Estimates, from a fitted model

For each compound: ML-estimated formation enthalpy [eV/atom]; ML-estimated shear modulus [GPa]
K2O5: -0.8 8.6
InCl<sub>3</sub>: -1.4 7.8
SnTiTl2 (Fm-3m): -0.08 24.0
RbCuPd<sub>2</sub>F<sub>7</sub>: -1.9 20.0
Ba<sub>4</sub>Pt<sub>3</sub>O<sub>10</sub>: -1.9 39.8
CsO<sub>10</sub>: -0.22 6.7
Ir<sub>0.91</sub>Fe<sub>0.09</sub>O<sub>2</sub>: -0.9 89
As4Zr3: -1.1 61
Ca6BN5: -1.1 31.7
Ce<sub>6</sub>Mg<sub>23</sub> (Fm-3m): -0.10 20.9
ScIn<sub>3</sub>O<sub>4</sub>F<sub>4</sub>: -2.8 56
SmLa<sub>4</sub>: -0.04 16.3
CsLaMnS<sub>3</sub>: -1.8 16.2
TlH2: 0.24 8.1
YAgO2: -2.5 33.6
Ni3MoO6: -1.6 67